compound  symmetry  case  functional  remark  formation energy with the Fermi level at midgap [eV]
InRuSbO6  P42nm  F on O's site, in the growth that favours it most  ML-r2SCAN with HSE06 band edges  further charges may be stable  0.25
BiInTeS2  P21/m  interstitial H, in the growth that favours it most  ML-r2SCAN+rVV10 with HSE06 band edges  further charges may be stable  0.84